ML-r²SCAN+rVV10 gives 1L-WSe2 on a Td-MoTe2 electrode a work of adhesion W_adh for rigid separation of 0.27 J m⁻². ML-r²SCAN+rVV10 gives 1L-ZrS2 on a Bi(0001) electrode a work of adhesion W_adh for rigid separation of 0.35 J m⁻². ML-r²SCAN+rVV10 predicts that 1L-α-In2Se3 (octahedral In down) on a RhTe2 electrode has a work of adhesion W_adh for rigid separation of 0.33 J m⁻². ML-r²SCAN+rVV10 predicts that 1L-InSe on a Zn(10-10) electrode has a work of adhesion W_adh for rigid separation of 0.33 J m⁻². ML-r²SCAN+rVV10 predicts that 1L-ZrSe2 on a VN(100) electrode has a work of adhesion W_adh for rigid separation of 0.73 J m⁻². ML-r²SCAN+rVV10 gives 1L-BiOCl on a Ni(100) electrode a work of adhesion W_adh for rigid separation of 0.72 J m⁻². ML-r²SCAN+rVV10 gives 1L-BiOCl on an Al(110) electrode a work of adhesion W_adh for rigid separation of 0.34 J m⁻². ML-r²SCAN+rVV10 predicts that 1L-GaS on a Ta(111) electrode has a work of adhesion W_adh for rigid separation of 5.84 J m⁻². ML-r²SCAN+rVV10 predicts that 1L-α-In2Se3 (octahedral In down) on a Ca2N electrode has a work of adhesion W_adh for rigid separation of 2.81 J m⁻². ML-r²SCAN+rVV10 gives 1L-Bi2Te3 on an Os(0001) electrode a work of adhesion W_adh for rigid separation of 1.92 J m⁻². ML-r²SCAN+rVV10 predicts that 1L-GaTe on a graphite electrode has a work of adhesion W_adh for rigid separation of 0.26 J m⁻². ML-r²SCAN+rVV10 predicts that 1L-HfSe2 on a Cu(100) electrode has a work of adhesion W_adh for rigid separation of 0.94 J m⁻². ML-r²SCAN+rVV10 predicts that monolayer Sb2Te3 on Td-WTe2 has a work of adhesion W_adh for rigid separation of 0.26 J m⁻². ML-r²SCAN+rVV10 gives 1L-Sb2Te3 on a CuZn(110) electrode a work of adhesion W_adh for rigid separation of 0.82 J m⁻². ML-r²SCAN+rVV10 gives 1L-phosphorene on a HfSiS electrode a work of adhesion W_adh for rigid separation of 0.31 J m⁻². ML-r²SCAN+rVV10 predicts that monolayer h-BN on Sc(0001) has a work of adhesion W_adh for rigid separation of 1.52 J m⁻². ML-r²SCAN+rVV10 predicts that monolayer ZrS3 on Rh(100) has a work of adhesion W_adh for rigid separation of 3.62 J m⁻². ML-r²SCAN+rVV10 predicts that 1L-PdSe2 on a Td-WTe2 electrode has a work of adhesion W_adh for rigid separation of 0.28 J m⁻². ML-r²SCAN+rVV10 predicts that 1L-PdSe2 on a RhTe2 electrode has a work of adhesion W_adh for rigid separation of 0.33 J m⁻². ML-r²SCAN+rVV10 predicts that 1L-BiOBr on a Ti2CCl2 electrode has a work of adhesion W_adh for rigid separation of 0.23 J m⁻². ML-r²SCAN+rVV10 predicts that 1L-MoSi2N4 on a Ru(10-10) electrode has a work of adhesion W_adh for rigid separation of 0.62 J m⁻². ML-r²SCAN+rVV10 predicts that 1L-SnSe on a RuAl(110) electrode has a work of adhesion W_adh for rigid separation of 2.73 J m⁻². ML-r²SCAN+rVV10 gives 1L-MoSSe (S side down) on an IrO2(110) electrode a work of adhesion W_adh for rigid separation of 0.52 J m⁻². ML-r²SCAN+rVV10 predicts that 1L-GaSe on a VTe2 electrode has a work of adhesion W_adh for rigid separation of 0.25 J m⁻². ML-r²SCAN+rVV10 predicts that monolayer TiS3 on Zn(10-10) has a work of adhesion W_adh for rigid separation of 0.45 J m⁻². ML-r²SCAN+rVV10 gives 1L-BiOBr on a TaSe2 electrode a work of adhesion W_adh for rigid separation of 0.23 J m⁻². ML-r²SCAN+rVV10 gives 1L-MoTe2 on an Ag(100) electrode a work of adhesion W_adh for rigid separation of 0.79 J m⁻². ML-r²SCAN+rVV10 gives 1L-h-BN on a NiSi2(110) electrode a work of adhesion W_adh for rigid separation of 0.32 J m⁻². ML-r²SCAN+rVV10 predicts that 1L-BiOCl on a Hf(0001) electrode has a work of adhesion W_adh for rigid separation of 3.92 J m⁻². ML-r²SCAN+rVV10 predicts that 1L-Sb2Te3 on a NbC(100) electrode has a work of adhesion W_adh for rigid separation of 0.68 J m⁻². ML-r²SCAN+rVV10 gives 1L-PdSe2 on a VSe2 electrode a work of adhesion W_adh for rigid separation of 0.29 J m⁻². ML-r²SCAN+rVV10 predicts that 1L-SnS on a VN(100) electrode has a work of adhesion W_adh for rigid separation of 0.66 J m⁻².